Machine-learning estimates for materials that may not exist.

TlInO2 [R-3m, No. 166] by ML-r2SCAN meta-GGA => incompressibility 106 GPa